Estimated by a model fitted to DFT

Task: estimate the ML-r2SCAN+rVV10 result for P-4m2 CdZnTe2(112) [zincblende (110)] on Pnma YF3(010).
Answer: ideal work of separation 0.3 J/m2

Q: What does ML-r2SCAN+rVV10 give for Ir3Si(101) (I4/mcm) on Ti2O(01-11) (P-3m1)?
A: The ideal work of separation is 4.7 J/m2.

Q: What does ML-r2SCAN+rVV10 give for P42/mnm ZnSb2O6(100) on Fm-3m PbS(100)?
A: The ideal work of separation is 0.6 J/m2.

Q: What does ML-r2SCAN+rVV10 give for ThRh3(110) (Pm-3m) on Ru(10-10) (P63/mmc)?
A: The ideal work of separation is 4.63 J/m2.

Q: What does ML-r2SCAN+rVV10 give for TiIr3(110) (Pm-3m) on GaAs(100) (F-43m) (remark: this method failed a lab check: work of separation)?
A: The ideal work of separation is 3.21 J/m2.

Q: What does ML-r2SCAN+rVV10 give for Ti3AlC(100) (Pm-3m) on Ac(111) (Fm-3m)?
A: The ideal work of separation is 2.12 J/m2.

Q: What does ML-r2SCAN+rVV10 give for Au(100) (Fm-3m) on LaZn5(0001) (P6/mmm)?
A: The ideal work of separation is 2.99 J/m2.

Q: What does ML-r2SCAN+rVV10 give for R-3c LaAlO3(01-12) on Fm-3m KF(100)?
A: The ideal work of separation is 0.64 J/m2.

Q: What does ML-r2SCAN+rVV10 give for SnO2(110) (P42/mnm) on CuPN2(110) (I-42d)?
A: The ideal work of separation is 1.59 J/m2.

Q: What does ML-r2SCAN+rVV10 give for Rb2PtS2(011) (Immm) on GeTe(110) (Fm-3m)?
A: The ideal work of separation is 0.37 J/m2.

Q: What does ML-r2SCAN+rVV10 give for RuO2(101) (P42/mnm) on PtTe(0001) (R-3m)?
A: The ideal work of separation is 0.63 J/m2.

Q: What does ML-r2SCAN+rVV10 give for MoO2(100) (P42/mnm) on Ta3N5(001) (Cmcm) (remark: this method failed a lab check: work of separation)?
A: The ideal work of separation is 1.26 J/m2.